formula & space group & theory & ionization potential (IP) [eV] \\
\hline
Sr2PdSe(0001) surface & R-3m & ML-r²SCAN+rVV10 & 4.25 \\